Within ML-r2SCAN+rVV10, Sr6TeSe2S3 (C2/m) is found to have an effective mass of a hole (m*h) of 0.77 m_e. Y15B14C7S6 (P2/m) was studied in ML-r²SCAN, where its estimated band-gap energy equals 0.00 eV. Within ML-r²SCAN, Pt2SiO6 (R-3) is found to have an estimated band-gap energy of 2.27 eV. Zn3InRh4Sr2 (Pmn21) was studied in ML-r²SCAN, where its shear modulus equals 31.1 GPa.